Rough figures, taken from calculations and perturbed at random.

The approximate r2SCAN number for the segregation energy (from the interior of In0.5Ga0.5P) of Ga- or In-site Al at the In₀.₅Ga₀.₅P-on-GaAs(001) interface (0.78×10¹⁴ per cm²) is about 0.0 eV.
If you need the segregation energy per defect for a (213̄0) ruthenium grain boundary with the atom at its small-volume site removed, approximate r2SCAN (Ansatz, relaxing) gives -3.09 eV.
If you need the hole barrier for Pd₂Ge (101̄1) [P6̄2m] deposited on ScAuSn (110) [F4̄3m] (remark: this method failed a lab check: a barrier's change between two metals on one substrate), approximate r2SCAN+rVV10 with HSE06 band edges gives -0.11 eV.
According to approximate HSE06, the binding energy (positive if they attract) (between neutral defects) for the Ti–In complex (Ti_Ga–In_Ga) in β-gallium oxide (C2/m) equals -0.38 eV.
For the transition level below conduction band (+1/0) of the C–As complex (C_Si–As_Si) in zinc-blende Si₀.₅Ge₀.₅ (F4̄3m, an ordered alloy) (remark: As_Si–C_Si(+1) can rearrange into a lower defect; at or just beyond a band edge in HSE06), approximate HSE06 yields about -0.3 eV.
Q: What is the approximate r2SCAN free energy of segregation to grain boundaries for Ti alloyed with Zr (T = 550 K)? A: 0.1 eV.
In the case of diffusion of interstitial F in 4H-silicon carbide (P6₃mc, q = -1), the migration barrier (within the (0 0 1) plane) from approximate HSE06 is about 2.69 eV.
Within the approximate r2SCAN+rVV10 with HSE06 band edges approximation, the valence offset (film less substrate) for Fm-3m Li2O(111) on Pnma NdBO3(011) (remark: 4f levels left out) takes the value about 0.1 eV.
As for diffusion of interstitial Ti in bixbyite yttrium oxide (Ia3̄, q = +4) (remark: r2SCAN's barrier changed by -0.51 eV from the smaller supercell to the larger, so it may not be converged in the cell's size), the migration barrier (in all three dimensions) with approximate r2SCAN comes out at 1.9 eV.
For reference, the approximate HSE06 binding energy (positive if they attract) (B_Si(-1) + H_i(+1) → B_Si–H_i(0)) for B on Si's site next to interstitial H in 4H-SiC (P63mc) is 2.2 eV.
For a system consisting of P6/mmm NbB2(11-20) on Cmc21 Si2N2O(110) (remark: this method failed a lab check: work of separation), the approximate r2SCAN+rVV10 work of separation is about 2.34 J/m².
According to approximate r2SCAN, the segregation energy per defect for the Ir Σ27(115) GB with P segregated to interstitial position 1 equals -3.05 eV.
Question: For the N–Bi complex (N_Ge–Bi_Ge) in diamond-cubic germanium, what is the binding energy (positive if they attract) (between neutral defects) in approximate HSE06? Answer: 2.0 eV.
